Values estimated by a neural network for known or invented materials.

At the ML-r2SCAN+rVV10 level, MgMnInGaSe4 (P-4m2) (remark: without LO-TO splitting) shows a highest phonon wavenumber at q = 0 (without LO–TO splitting) of 287 cm⁻¹. According to ML-DFT-r2SCAN, Mo3Si on Ga2AsP(001) has a specific interfacial energy of 1.39 J/m². At the ML-r2SCAN+U level, Na2MnO5 (P21/c) shows a modulus of rigidity of 13.1 GPa. According to ML-DFT-r2SCAN, K2Sn2TeS6 (C2/m) has a formation energy from the elements of -0.67 eV per atom.